Properties predicted by machine learning for materials that may not exist

an ML model of a learned potential run on amorphous Si-Sc-Ta-O-N (cation ratio Si:Sc:Ta = 71:19:10, N/(N+O) = 0.23) finished: specific mass = 3.3 g/cm^3
an ML model of a learned potential run on amorphous As43Te57 finished: specific mass = 5.4 g/cm^3
an ML model of a learned potential run on amorphous Si-Mg-O-N (cation ratio Si:Mg = 73:27, N/(N+O) = 0.08) finished: specific mass = 2.5 g/cm^3
an ML model of a learned potential run on amorphous Ga–Ge–S (16 at.% Ga, 36 at.% Ge and 48 at.% S) finished: specific mass = 3.7 g/cm^3
an ML model of a learned potential run on amorphous Si-Ti-O-N (cation ratio Si:Ti = 77:23, N/(N+O) = 0.38) finished: specific mass = 2.9 g/cm^3
an ML model of a learned potential run on amorphous Al0.43Si0.37Ta0.2Ox finished: specific mass = 3.6 g/cm^3
an ML model of a learned potential run on amorphous Si-Al-Y-O-N (cation ratio Si:Al:Y = 73:25:2, N/(N+O) = 0.2) finished: specific mass = 2.6 g/cm^3
an ML model of a learned potential run on amorphous AlSrOx (Al:Sr = 78:22) finished: specific mass = 3.3 g/cm^3
an ML model of a learned potential run on amorphous Ge–Sb–Se (16 at.% Ge, 8 at.% Sb and 76 at.% Se) finished: specific mass = 4.3 g/cm^3
an ML model of a learned potential run on amorphous As31Sb9Se60 finished: specific mass = 4.4 g/cm^3
an ML model of a learned potential run on amorphous Ge13Ga8Se59S20 finished: specific mass = 3.7 g/cm^3
an ML model of a learned potential run on amorphous Mg0.5Al0.37Ta0.13Ox finished: specific mass = 4.0 g/cm^3
an ML model of a learned potential run on amorphous Si–S (13 at.% Si and 87 at.% S) finished: specific mass = 1.8 g/cm^3
an ML model of a learned potential run on amorphous Si-Ta-Sc-O-N (cation ratio Si:Ta:Sc = 56:39:5, N/(N+O) = 0.3) finished: specific mass = 4.8 g/cm^3
an ML model of a learned potential run on amorphous Sn–Sb–Te–Se (15 at.% Sn, 15 at.% Sb, 42 at.% Te and 28 at.% Se) finished: specific mass = 5.6 g/cm^3
an ML model of a learned potential run on amorphous Se15Si27Ge11S32Te15 finished: specific mass = 2.9 g/cm^3
an ML model of a learned potential run on amorphous S91Sc9 oxide finished: specific mass = 2.9 g/cm^3
an ML model of a learned potential run on amorphous Si-La-Sc-O-N (cation ratio Si:La:Sc = 50:43:7, N/(N+O) = 0.2) finished: specific mass = 4.6 g/cm^3
an ML model of a learned potential run on amorphous Mg-Ta-O-N (cation ratio Mg:Ta = 53:47, N/(N+O) = 0.4) finished: specific mass = 6.0 g/cm^3
an ML model of a learned potential run on amorphous As–Sb (84 at.% As and 16 at.% Sb) finished: specific mass = 5.0 g/cm^3
an ML model of a learned potential run on amorphous As77Sc12Al11 oxide finished: specific mass = 3.5 g/cm^3
an ML model of a learned potential run on amorphous Sb–Te–Se (19 at.% Sb, 16 at.% Te and 65 at.% Se) finished: specific mass = 5.0 g/cm^3
an ML model of a learned potential run on amorphous Si–Te–S (21 at.% Si, 72 at.% Te and 7 at.% S) finished: specific mass = 4.6 g/cm^3
an ML model of a learned potential run on amorphous Ga–As–Se–S (6 at.% Ga, 42 at.% As, 40 at.% Se and 12 at.% S) finished: specific mass = 4.1 g/cm^3
an ML model of a learned potential run on amorphous Si53Y31Sc16 oxide finished: specific mass = 3.5 g/cm^3
an ML model of a learned potential run on amorphous As22Ga22Ge8S48 finished: specific mass = 3.5 g/cm^3
an ML model of a learned potential run on amorphous Ge30As3Se57S10 finished: specific mass = 3.8 g/cm^3
an ML model of a learned potential run on amorphous Sb–Se (12 at.% Sb and 88 at.% Se) finished: specific mass = 4.5 g/cm^3
an ML model of a learned potential run on amorphous Ga–Si–As–Te (49 at.% Ga, 11 at.% Si, 21 at.% As and 19 at.% Te) finished: specific mass = 4.9 g/cm^3
an ML model of a learned potential run on amorphous Si-Al-Sr-O-N (cation ratio Si:Al:Sr = 46:37:17, N/(N+O) = 0.37) finished: specific mass = 3.2 g/cm^3
an ML model of a learned potential run on amorphous Ti0.47Si0.39Sc0.14Ox finished: specific mass = 3.2 g/cm^3
an ML model of a learned potential run on amorphous Ge89Al11 oxide finished: specific mass = 3.1 g/cm^3